{"formula": "Ca2CrSiO7·3H2O", "sg": "R3", "xc": "ML-r²SCAN+rVV10", "effective mass of a hole (m*_h) [m0]": 12.0}
{"formula": "rhombohedral CsTlCl2", "sg": "R-3m", "xc": "ML-r²SCAN+rVV10", "effective mass of a hole (m*_h) [m0]": 2.60}
{"formula": "triclinic Ag2SBr8", "sg": "P-1", "xc": "ML-r²SCAN+rVV10", "effective mass of a hole (m*_h) [m0]": 1.78}
{"formula": "orthorhombic Zr2N2Se", "sg": "Immm", "xc": "ML-r2SCAN meta-GGA", "effective mass of a hole (m*_h) [m0]": 0.56}
{"formula": "Mn4Ga2Sn3Ge3S18", "sg": "Fdd2", "xc": "ML-r²SCAN+rVV10", "effective mass of a hole (m*_h) [m0]": 6.8}
{"formula": "triclinic N15H14O2S", "sg": "P-1", "xc": "ML-r²SCAN+rVV10", "effective mass of a hole (m*_h) [m0]": 14.9}
{"formula": "trigonal Rb3SmAs2S6", "sg": "P-3m1", "xc": "ML-r2SCAN meta-GGA", "effective mass of a hole (m*_h) [m0]": 1.33}
{"formula": "orthorhombic CsSiBO4", "sg": "Pna21", "xc": "ML-r²SCAN+U", "effective mass of a hole (m*_h) [m0]": 4.5}
{"formula": "orthorhombic KNpO4", "sg": "Cmmm", "xc": "ML-r2SCAN meta-GGA", "effective mass of a hole (m*_h) [m0]": 2.74}
{"formula": "trigonal La3ErAs12S24", "sg": "P-3m1", "xc": "ML-r²SCAN+rVV10", "effective mass of a hole (m*_h) [m0]": 1.19}
{"formula": "cubic KBa3GeSe3", "sg": "I-43m", "xc": "ML-r²SCAN+rVV10", "effective mass of a hole (m*_h) [m0]": 4.1}
{"formula": "monoclinic NaZrVO5", "sg": "C2/c", "xc": "ML-r2SCAN meta-GGA", "effective mass of a hole (m*_h) [m0]": 2.64}